Compound; Space group; Case; Functional; Remark; Result
C2H5KN3O4PS; P-1, no. 2; Va_O center; ML-DD-RSH-CAM; further charges may be stable; transition level above valence band (0/-1) 5.84 eV
BaHfSi3O9; P-6c2, no. 188; K_Ba center; ML-r2SCAN with HSE06 band edges; further charges may be stable; transition level above valence band (0/-1) 1.34 eV
MnCo2Ca8; Cmmm; -; ML-DFT-r2SCAN; -; formation energy 0.12 eV/atom
AuZnIn4; P4/mmm; (100) surface; ML-DFT-r2SCAN; -; work function 4.19 eV
W3O2Se4; P-6m2, no. 187; Co_W center, in the growth that favours it most; ML-r2SCAN+rVV10 with HSE06 band edges; further charges may be stable; formation energy with Fermi level in mid gap 2.50 eV
ScNi2B2C; P4/mmm; -; ML-DFT-r2SCAN; -; plasma frequency 4.78 eV
Ni5Ge3; C2/c, no. 15; -; ML-DFT-PBEsol; -; resistivity at 300 K 34.0 μΩ cm
Sr4Li2HfI2O14; Fm-3m, no. 225; -; ML-DFT-HSE06; -; estimated band gap 4.36 eV
ZnP2; P43212; N on P's site; ML-r2SCAN with HSE06 band edges; further charges may be stable; transition level above valence band (0/-1) 1.93 eV
Ta2Se(001) on a BaCu2S2(101) substrate; -; -; ML-r2SCAN+rVV10; this method failed a lab check; work of separation 0.58 J/m²
Ta3Ti12Ru5Au10; P4/mmm; -; ML-DFT-r2SCAN; -; bulk modulus 176 GPa
La3GeTe2 (311); C2/m, no. 12; -; ML-DFT-r2SCAN; -; surface energy 0.58 J/m2
Mn2Ir; Pnma, no. 62; -; ML-DFT-r2SCAN; -; estimated band gap 0.00 eV
ML BiOBr on a NiAl(110) electrode; -; -; ML-r2SCAN+rVV10 with HSE06 band edges; this method failed a lab check; electron barrier -0.13 eV
ZnGaMgF6; P21; -; ML-DFT-r2SCAN; -; shear modulus 32.5 GPa
VIrSi2 (010); P21, no. 4; -; ML-DFT-r2SCAN; -; surface energy 2.00 J/m2
Y2HfS5; Pnma, no. 62; Y/Hf site exchange, charge: 0; ML-DFT-r2SCAN; -; energy to exchange two nearby atoms 1.21 eV
a-B0.8Sc0.2O1.5 deposited on ML MoSe2; -; -; ML-r2SCAN with hybrid band edges; "a learned potential made the glass; this method failed a lab check"; electron barrier 2.70 eV
CdGaSbSe; R3m; C on Se's site; ML-r2SCAN+rVV10 with HSE06 band edges; further charges may be stable; transition level above valence band (0/-1) 0.11 eV
Sn3Ir2Se3 (31-42); R-3, no. 148; -; ML-DFT-r2SCAN; -; surface energy 1.06 J/m2
AgZnPO4; P21/c, no. 14; Ag_Zn center; ML-r2SCAN with HSE06 band edges; further charges may be stable; transition level above valence band (0/-1) 1.93 eV
Ac12In4Te3Se21; P2, no. 3; -; ML-DFT-r2SCAN; -; hole mass 1.21 m_e
CaLaInO4; I4mm, no. 107; at 300 K; ML-DFT-r2SCAN; -; isotopically pure lattice thermal conductivity 2.91 W/(m K)
Ni2Ga2O5 (101); Pmma, no. 51; -; ML-DFT-r2SCAN; -; ionization potential 5.10 eV